Calculated results with some random noise added

Ti interstitial carrying total charge +2 in MoS2 (bulk 2H, unpaired electrons: 2) was studied in approximate r2SCAN (remark: r2SCAN's barrier changed by -0.16 eV from the smaller supercell to the larger, so it may not be converged in the cell's size), where its hopping barrier for long-range diffusion (within the (0 0 1) plane) equals 1.27 eV.

Within approximate r2SCAN, the +1 state of mobile interstitial H in AlAs (zinc-blende) is found to have a migration energy (in all three dimensions) of 0.15 eV.

Sn migration by the interstitial mechanism in BAs in F-43m (zinc-blende, charge 0) was studied in approximate HSE06, where its migration barrier (in all three dimensions) equals 3.08 eV.

Phosphorus migration by the interstitial mechanism in TiO2 in I41/amd (anatase, charge +5) was studied in approximate r2SCAN, where its kinetic barrier to long-range diffusion (in all three dimensions) equals 2.18 eV.

Within approximate r2SCAN, Co_Au with a neighbouring V_Au in fcc Au is found to have a migration barrier (in all three dimensions) of 0.45 eV.

Within approximate HSE06, mobile interstitial Hf in charge state +2 in ZnSe in F-43m (zinc-blende) is found to have a long-range migration barrier (in all three dimensions) of 0.69 eV.

La atom at an interstitial site with charge +3 in Y2O3 (bixbyite) was studied in approximate HSE06, where its energy barrier for diffusion (excluding formation) (in all three dimensions) equals 1.9 eV.

Within approximate r2SCAN, H in interstitial configuration in charge state +1 in YOF (rhombohedral) is found to have a migration barrier (within the (0 0 1) plane) of 0.52 eV.